According to ML-r2SCAN meta-GGA, V2PtAg (P4/mmm) has a lightness (L*) of 79.9. According to ML-r2SCAN+U, Rb3MoO5 (I4/mcm) has an energy offset of the next same-spin conduction band of 0.01 eV. At the ML-r2SCAN meta-GGA level, Li5InS4 (P21/m) shows a Fröhlich coupling constant α for holes of 2.96. According to ML-r2SCAN meta-GGA, Mg6AuIn2 (P-62m) has a best-axis ρλ of 11.8 ×10⁻¹⁶ Ω m². According to ML-r2SCAN meta-GGA, SrLa2GeN4 (Cmcm) has a Poisson coefficient of 0.305. According to ML-r2SCAN meta-GGA, YAl4N5 (Cmc21) has an E_coh of 5.84 eV atom⁻¹. According to ML-r2SCAN+rVV10, a neutral Se vacancy in BiSbSe3 (R3m) (Se-rich) has an unrelaxed defect formation energy of 2.00 eV. According to ML-r2SCAN meta-GGA, CaLaIn2Si2 (P-3m1) has a ρλ figure of merit along the worst transport axis of 28.5 ×10⁻¹⁶ Ω m². At the ML-r2SCAN meta-GGA level, AuNiGa2 (Pmmm) shows a density of 10.7 g/cm^3. At the ML-r2SCAN meta-GGA level, Ca2CePbO6 (P21) shows a frequency of the most intense IR-active phonon of 358 cm-1. According to ML-r2SCAN+U shifted to the HSE06 gap, FeCoBi2F12 (P2/c) has a static refractive index n(0) of 1.70. According to ML-r2SCAN+U, Ba10CoFe4Mo5O30 (P1) has a magnetic polarization J of 0.118 T.